ML estimates for real and hypothetical materials (not simulated directly).

With ML-r2SCAN+rVV10 with HSE06 band edges, we obtain for the point defect Li_i in barium zirconium trisulfide (Pnma) (remark: further charges may be stable) a transition level above valence band (+1/0) of 1.84 eV.

With ML-r2SCAN with HSE06 band edges, we obtain for the point defect Cd_Ag in Ga3AgAsO8 (P21/c) (remark: further charges may be stable) a transition level above valence band (+1/0) of 1.36 eV.

Calculations on Sr on Zr's site in CaZrS3 (Pnma) with ML-HSE06 (remark: further charges may be stable) yield a transition level above valence band (+1/0) of 0.36 eV.

Calculations on the point defect Zn_V in Zn2VN3 (Cmc21) with ML-r2SCAN with HSE06 band edges (remark: further charges may be stable) yield a transition level above valence band (+1/0) of 1.11 eV.

With ML-r2SCAN with HSE06 band edges, we obtain for the point defect F_Se in Mg2ZnSeS2 (Cmc21) (remark: further charges may be stable) a transition level above valence band (+1/0) of 2.86 eV.

With ML-r2SCAN with HSE06 band edges, we obtain for the point defect V_Ge in ordered BeGe0.5Si0.5P2 (I-4) (remark: further charges may be stable) a transition level above valence band (+1/0) of 0.74 eV.

With ML-r2SCAN+rVV10 with HSE06 band edges, we obtain for the point defect Sn_As in diarsenic triselenide (C2/m) (remark: further charges may be stable) a transition level above valence band (+1/0) of 0.61 eV.

With ML-HSE06, we obtain for interstitial Hf in HfNbO4 (Cmmm) (remark: further charges may be stable) a transition level above valence band (+1/0) of 1.66 eV.

With ML-HSE06, we obtain for the point defect Cu_Mg in magnesium selenate (Cmcm) (remark: further charges may be stable) a transition level above valence band (+1/0) of 0.42 eV.

With ML-r2SCAN+rVV10 with HSE06 band edges, we obtain for the point defect Si_Y in RbYS2 (R-3m) (remark: further charges may be stable) a transition level above valence band (+1/0) of 2.29 eV.

Calculations on interstitial H in Mg2InSbN4 (Pmn21) with ML-r2SCAN with HSE06 band edges (remark: further charges may be stable) yield a transition level above valence band (+1/0) of 2.23 eV.

Calculations on interstitial Tl in TeF4 (Fdd2) with ML-r2SCAN with HSE06 band edges (remark: further charges may be stable) yield a transition level above valence band (+1/0) of 4.12 eV.

With ML-HSE06, we obtain for the point defect Mg_Sc in scandium digermanate (C2/m) (remark: further charges may be stable) a transition level above valence band (+1/0) of 0.43 eV.

With ML-r2SCAN+rVV10 with HSE06 band edges, we obtain for the point defect O_As in CdIn2GeAs4 (I-42m) (remark: further charges may be stable) a transition level above valence band (+1/0) of 0.44 eV.

Calculations on the point defect Zr_Y in YSc2In3Se6 (C2/m) with ML-r2SCAN+rVV10 with HSE06 band edges (remark: further charges may be stable) yield a transition level above valence band (+1/0) of 0.31 eV.

Calculations on the point defect Sb_O in Ba3Ta6Si4O26 (P-62m) with ML-HSE06 (remark: further charges may be stable) yield a transition level above valence band (+1/0) of 3.56 eV.